Estimates for ideal, clean interfaces

{"compound": "P63/mmc Ta2AlC(0001) on I4/mmm ZrAl3(101)", "method": "surrogate r2SCAN+rVV10", "interfacial work of separation [J m⁻²]": 4.08}
{"compound": "cubic strontium sulfide (100) with an orthorhombic ruthenium diphosphide (101) overlayer", "method": "surrogate r2SCAN+rVV10", "interfacial work of separation [J m⁻²]": 0.98}
{"compound": "Fm-3m LaTe(100) on F-43m SiC(110)", "method": "surrogate r2SCAN+rVV10", "remark": "this method failed a lab check: work of separation", "interfacial work of separation [J m⁻²]": 2.17}
{"compound": "cubic magnesium ditelluride (100) with a tetragonal potassium tetrachloropalladate(II) (001) overlayer", "method": "surrogate r2SCAN+rVV10", "interfacial work of separation [J m⁻²]": 0.23}
{"compound": "rhombohedral cesium oxide (0001) with a hexagonal ruthenium(10-10) overlayer", "method": "surrogate r2SCAN+rVV10", "remark": "this method failed a lab check: work of separation", "interfacial work of separation [J m⁻²]": 0.9}
{"compound": "Fm-3m ZrN(100) on P6222 NbGe2(0001)", "method": "surrogate r2SCAN+rVV10", "interfacial work of separation [J m⁻²]": 2.22}
{"compound": "skutterudite cobalt triantimonide (110) with a rhombohedral LiPb(10-11) overlayer", "method": "surrogate r2SCAN+rVV10", "remark": "this method failed a lab check: work of separation", "interfacial work of separation [J m⁻²]": 1.41}
{"compound": "cubic hafnium nitride (100) with a CsCl-type PrHg(111) overlayer", "method": "surrogate r2SCAN+rVV10", "interfacial work of separation [J m⁻²]": 1.64}